Estimated by a model fitted to DFT

With surrogate DFT-r2SCAN, we obtain for vanadium interstitial migration in Al5Y3O12 in Ia-3d (garnet, q = +2) a migration barrier of 1.22 eV.
Calculations on Sr migration by the vacancy mechanism in Al2O3 in C2/m (θ-phase, on Al's site, paired with a vacancy of Al, charge -4) with estimated DFT-HSE06 yield a migration barrier of 2.98 eV.
Calculations on diffusion of the Cd_Ga-V_Ga complex in GaN in P6_3mc (wurtzite, q = -4) with ML-predicted DFT-r2SCAN yield a migration barrier of 2.22 eV.
Calculations on Ti migration by the interstitial mechanism in HfSiO4 in I41/amd (zircon-type, charge +3) with ML-estimated DFT-r2SCAN yield a migration barrier of 0.62 eV.
With estimated DFT-HSE06, we obtain for silicon interstitial migration in Ge in Fd-3m (diamond-cubic, q = 0) a migration barrier of 0.55 eV.
Calculations on germanium interstitial migration in TaLiO3 in R3c (rhombohedral, q = +2) with ML-predicted DFT-r2SCAN yield a migration barrier of 1.55 eV.
Calculations on antimony interstitial migration in AlN in P6_3mc (wurtzite, q = +1) with surrogate DFT-r2SCAN yield a migration barrier of 1.65 eV.
Calculations on titanium interstitial migration in SnO2 in P4_2/mnm (rutile, q = +1) with estimated DFT-HSE06 yield a migration barrier of 0.97 eV.
Calculations on nitrogen interstitial migration in AlLaO3 in R-3c (rhombohedral, q = -3) with estimated DFT-HSE06 yield a migration barrier of 1.61 eV.
With ML-DFT-HSE06, we obtain for tungsten interstitial migration in ZnSe in F-43m (zinc-blende, q = +3) a migration barrier of 1.49 eV.
Calculations on diffusion of the Cl_O-V_O complex in BeO in P6_3mc (wurtzite, q = +3) with ML-DFT-r2SCAN yield a migration barrier of 2.65 eV.
With ML-DFT-r2SCAN, we obtain for diffusion of the O_P-V_P complex in GaP in F-43m (zinc-blende, q = +2) a migration barrier of 2.55 eV.
Calculations on silver interstitial migration in ZnO in P6_3mc (wurtzite, q = +2) with surrogate DFT-r2SCAN yield a migration barrier of 0.53 eV.
With ML-predicted DFT-r2SCAN, we obtain for vanadium migration by the vacancy mechanism in Ir in Fm-3m (fcc, on Ir's site, paired with a vacancy of Ir) a migration barrier of 2.29 eV.
Calculations on tin interstitial migration in AlAs in F-43m (zinc-blende, q = 0) with surrogate DFT-r2SCAN yield a migration barrier of 1.08 eV.
Calculations on iodine interstitial migration in ordered Hf0.5Zr0.5O2 in Pc (ordered ferroelectric, q = -1) with ML-estimated DFT-HSE06 yield a migration barrier of 1.07 eV.